Estimated by a model fitted to DFT

Task: estimate the surrogate HSE06 hybrid DFT result for Cr in an interstitial position next to Ti substituting for Al in sapphire (Al$_2$O$_3$) (remark: shallow levels aren't counted).
Answer: E(2+/3+) - E$_{VBM}$ 2.75 eV

Q: What does ML-r2SCAN meta-GGA give for vacancy-assisted diffusion of substitutional N on O sites in zircon-type HfSiO$_4$ (q = +3)?
A: The migration barrier is 2.21 eV.

Q: What does estimated HSE06 hybrid DFT give for La substituting for Ge next to Al substituting for Ge in rutile GeO$_2$?
A: The binding energy (($\mathrm{Al_{Ge}}$-$\mathrm{La_{Ge}}$)$^{•}$ from $\mathrm{Al_{Ge}}^{×}$ + $\mathrm{La_{Ge}}^{•}$, isolated defects minus complex) is 1.11 eV.

Q: What does ML-predicted r2SCAN meta-GGA give for interstitial Mo ($\mathrm{Mo_{i}}$) diffusion in rhombohedral AlLaO$_3$ (q = +1)?
A: The migration barrier is 1.79 eV.

Q: What does ML-HSE06 hybrid DFT give for Be migration by the interstitial mechanism in YOF (space group R-3m) (rhombohedral, charge +2)?
A: The migration barrier is 0.98 eV.

Task: estimate the ML-HSE06 hybrid DFT result for a P vacancy defect next to Zr substituting for In in zinc-blende InP (space group F$\bar{4}$3m) (remark: shallow levels aren't counted).
Answer: E(1-/0) - E$_{VBM}$ 1.35 eV

Task: estimate the ML-predicted r2SCAN meta-GGA result for interstitial W ($\mathrm{W_{i}}$) diffusion in garnet Al$_5$Y$_3$O$_{12}$ (q = +2).
Answer: migration barrier 1.33 eV

Q: What does estimated r2SCAN meta-GGA give for interstitial Mo ($\mathrm{Mo_{i}}$) diffusion in bixbyite In$_2$O$_3$ (q = +2)?
A: The migration barrier is 1.43 eV.